Estimates for ideal, clean interfaces

We ran ML-r2SCAN+rVV10 on Cs2PtCl6(100) covered by Ag(100) (remark: this method failed a lab check: work of separation) and found that its work of separation is 0.26 J m⁻². We ran ML-r2SCAN+rVV10 on Mo3Si(100) covered by Ti2O(10-10) and found that its work of separation is 5.42 J m⁻². When TaRu(110) covered by HfMo2(100) is calculated with ML-r2SCAN+rVV10, the work of separation is 5.13 J m⁻². When Pt(111) on TaN-ended Ta2N(−12−11) (ε-Fe2N structure) is calculated with ML-r2SCAN+rVV10 (remark: this method has passed no lab check, and failed one on pairs that react), the work of separation is 5.02 J m⁻².